ML-r2SCAN predicts that C₉H₂₅NOPbSi₂ (space group P1̄) has a r2SCAN-calculated gap in the absence of spin-orbit effects of 3.81 eV.

ML-r2SCAN predicts that Sc8Te3SeO24 (space group P-62c) has a r2SCAN-calculated gap in the absence of spin-orbit effects of 2.91 eV.

ML-r2SCAN predicts that ordered Cs₃Rb₃Cd₀.₅Hg₀.₅Se₄ (space group P4̄m2) has a r2SCAN-calculated gap in the absence of spin-orbit effects of 1.71 eV.

ML-r2SCAN gives Y3Sc6Ta2NbO21 (space group P21) a r2SCAN-calculated gap in the absence of spin-orbit effects of 4.03 eV.

ML-r2SCAN gives SnZnSe3 (space group C2/m) a r2SCAN-calculated gap in the absence of spin-orbit effects of 0.62 eV.

ML-r2SCAN predicts that GeHg₂Te₄ (space group I4̄) has a r2SCAN-calculated gap in the absence of spin-orbit effects of 0.43 eV.

ML-r2SCAN predicts that Ca2Cu2O5 (space group Pna21) has a r2SCAN-calculated gap in the absence of spin-orbit effects of 1.02 eV.

ML-r2SCAN gives Ba2PbO2S2 (space group I4/mmm) a r2SCAN-calculated gap in the absence of spin-orbit effects of 0.47 eV.

ML-r2SCAN gives Cl₄Ge₂₈H₂₂O₄ (space group P1̄) a r2SCAN-calculated gap in the absence of spin-orbit effects of 1.20 eV.

ML-r2SCAN gives Br₂Cu₂ISb (space group Cmcm) a r2SCAN-calculated gap in the absence of spin-orbit effects of 0.90 eV.

ML-r2SCAN gives Ga13H11N7O3 (space group P2/c) a r2SCAN-calculated gap in the absence of spin-orbit effects of 2.16 eV.

ML-r2SCAN gives Nb5V7O30 (space group P-1) a r2SCAN-calculated gap in the absence of spin-orbit effects of 1.98 eV.